Rough figures, taken from calculations and perturbed at random

We ran approximate HSE06 on the Se_Si-Zn_Si pair in diamond cubic Si (Fd-3m) and found that its binding energy (positive if they attract) (Se_Si(+2) + Zn_Si(-1) → Se_Si–Zn_Si(+1)) is 1.58 eV.